Formula	Symmetry	System	Method	Remark	Result
ZrN2	P-3m1, No. 164	-	ML-r2SCAN+D4	-	bulk modulus 132 GPa
Cs6I5Br	C2/m, No. 12	-	ML-r2SCAN+rVV10	-	hole mass 4 m_e
Pt (platinum)	R-3m, No. 166	dilute Ir impurity	ML-r2SCAN+rVV10	-	heat of solution from its element 0.1 eV
ordered Ge0.5Si0.5S2	I-4, No. 82	N-on-S substitution (NS)	ML-HSE06	further charges may be stable	transition level above valence band (+1/0) 0.4 eV
(010)-oriented Tl2In2Te6O16 surface	P-1, No. 2	from the bulk band edges	ML-r2SCAN	-	ionization energy 6.2 eV
Ra2MgF6	I4/mmm	-	ML-PBE0	without LO-TO splitting	highest zone-center phonon frequency 498 cm-1
BeSr2BaO4	P3m1, No. 156	-	ML-r2SCAN	-	hole mass 2.5 m_e
YSbAs12Se4S9	P-1, No. 2	-	ML-r2SCAN	-	electronic permittivity by r2SCAN 7.7
La6N3S4Cl	Pnma	-	ML-r2SCAN	-	hole mass 2.9 m_e
MnLa2O2Se2	Cmc21, No. 36	-	ML-r2SCAN	-	hole mass 4 m_e
ordered LaSiTe1.5SeS0.5	Cmc21, No. 36	-	ML-HSE06	-	estimated band gap 1.6 eV
La0.5Y0.5Ga0.25Sc0.75O3/KNbO3 heterojunction, (001) orientation, at the in-plane lattice constant of PbHfO3	-	-	an ML model of a dielectric-dependent hybrid+SOC	this method failed a lab check	hole barrier from the first layer into the second -0.3 eV
PtTeS	C2/m, No. 12	-	ML-r2SCAN+rVV10	-	plasma frequency 1.7 eV
CeLi2N2	P-3m1, No. 164	300 K	ML-r2SCAN	-	isotopically pure lattice thermal conductivity 8 W/(m K)
Cu2MgHo2Sr3O8	Cm, No. 8	H-on-O substitution (HO)	ML-r2SCAN with HSE06 band edges	further charges may be stable; 4f levels left out	transition level above valence band (0/-1) 2.6 eV
amorphous Si8Ge12Ga9Te71	-	-	ML-r2SCAN+D3	a learned potential made the glass	formation energy 0.0 eV/atom